The following values are all machine-learning estimates of the named functional's results, rather than calculations or measurements. Some random noise has been added.

In the case of the defect in germanium made by adding an extra Ta atom between lattice sites to a vacancy with four Be on neighbouring lattice sites, the capture energy (drop in energy on adding one neutral interstitial to the neutral cluster) from surrogate HSE06 is 2.2 eV.
With exchange and correlation described by surrogate HSE06, the binding energy of the complex (isolated defects minus complex) for neutral defects for the complex formed by a C interstitial defect and H substituting for Ge in zinc-blende Si₀.₅Ge₀.₅ (F4̄3m, cubic, ordered alloy) is 3.4 eV.
For a dopant-vacancy complex of composition As3V in diamond-cubic germanium with an extra S atom between lattice sites attached, the trap binding energy (last interstitial only, all species neutral, positive if trapped) expected from surrogate HSE06 is about 1.7 eV.
Method: surrogate HSE06; property: interstitial binding energy (relative to the existing neutral cluster and a distant neutral interstitial, positive if bound); structure: the complex formed when Cl at an interstitial site joins a vacant site bordered by four As in substitutional positions in α-Ge; value: about 1.38 eV.
In this work, the E_b (positive = bound) for neutral defects for a hydrogen–arsenic defect pair (H_i–As_Ge) in Ge at the surrogate HSE06 level is 0.5 eV.
Q: What is the surrogate HSE06 Eb for neutral defects (> 0 is attractive) for Ba on Ge's site next to F on Ge's site in diamond-cubic Ge (Fd-3m)? A: about 3.2 eV.
For the F–Mn complex (F_Ge–Mn_Si) in zinc-blende SiGe (ordered alloy), the pair binding energy (neutral defects, > 0 is attractive) expected from surrogate HSE06 is 2.07 eV.
As for cobalt at an interstitial site neighboring a substitutional zirconium impurity (Co_i–Zr_Ge) in α-Ge, the association energy for neutral defects (positive if bound) with surrogate HSE06 comes out at 1.8 eV.
Note on the Ag-Se pair (Ag_i–Se_Si) in zincblende SiGe (long-range-ordered alloy): pair binding energy (neutral defects, energy cost of separating the pair) with surrogate HSE06 is about 0.7 eV.
Checked the surrogate HSE06 total vacancy-dopant binding energy for a single Be3GaV defect in elemental silicon (Si) (remark: all defects neutral) and got 5.7 eV.
For a Hf_Ge-N_i pair in Ge, surrogate HSE06 gives the binding energy (positive if they attract) (between neutral defects) as 2.5 eV.
Next is Re on a lattice site next to Be on a lattice site in Si-I, where surrogate HSE06 puts the pairing energy (isolated defects minus complex) for neutral defects at 0.63 eV.
For a system consisting of substitutional Nb complexed with substitutional La in Ge, the surrogate HSE06 binding energy (positive if they attract) (between neutral defects) is about 2.96 eV.
For the total binding energy (fully separated minus clustered, neutral charge states throughout) for the dopant-decorated vacancy CSb2V in diamond cubic Si (No. 227), the surrogate HSE06 value is about 3.47 eV.
If you need the capture energy (drop in energy on adding one neutral interstitial to the neutral cluster) for diamond-cubic Ge (Fd-3m) containing an interstitial Mo atom attached to a cluster of three Mg substituted next to a vacancy, surrogate HSE06 gives 2.3 eV.
